Compound & Space group & Case & Theory & Remark & Trap level E$_t$ − E$_v$ (0/+1) [eV] \\
\hline
Be$_4$B$_6$O$_{13}$ & I$\bar{4}$3m, No. 217 & point defect H$_{i}$ & ML-DD-RSH-CAM & further charges may be stable & 6.8 \\
BTaO$_4$ & Pbcn, No. 60 & point defect N$_{O}$ & ML-r2SCAN with HSE06 band edges & further charges may be stable & 1.1 \\
Lu3Ga5O12 & Ia-3d & Hf on Lu's site & ML-DD-RSH-CAM & further charges may be stable & 6.2 \\
SmNb3Bi3PO16 & C2/c & O vacancy & ML-r2SCAN with HSE06 band edges & further charges may be stable; 4f levels left out & 3.5 \\
SF$_6$ & Im$\bar{3}$m, No. 229 & point defect Ag$_{F}$ & ML-r2SCAN with HSE06 band edges & further charges may be stable & 3.7 \\
Cu2CdGeTeSe3 & Cm & Ni on Cu's site & ML-r2SCAN+rVV10 with HSE06 band edges & further charges may be stable & 0.4 \\
BaF2 & Fm-3m & interstitial H & ML-DD-RSH-CAM & further charges may be stable & 7.8 \\
Sr$_7$Zr(BSe$_3$)$_6$ & R$\bar{3}$, No. 148 & point defect V$_{Se}$ & ML-DD-RSH-CAM & further charges may be stable & 2.2 \\
Ti$_3$GeO$_8$ & Immm, No. 71 & point defect Ti$_{i}$ & ML-HSE06 & further charges may be stable & 3.2 \\
Zn2TiO4 & P4122 & O vacancy & ML-HSE06 & further charges may be stable & 3.1 \\
MgHgCd2Se4 & I-42m & Eu on Hg's site & ML-r2SCAN+rVV10 with HSE06 band edges & further charges may be stable & 0.5 \\
Zn$_5$As$_2$S$_{10}$ & C222, No. 21 & point defect Zn$_{As}$ & ML-HSE06 & further charges may be stable & 0.6 \\